compound  method  remark  Young's modulus [GPa]
amorphous Ti82Sb18 oxide  ML-r²SCAN+rVV10  a learned potential made the glass  114